Machine-learning estimates, not calculations

diamond, Mg_C + V_C complex, q = -2; ML-estimated HSE06; kinetic barrier to long-range diffusion: 8.4 eV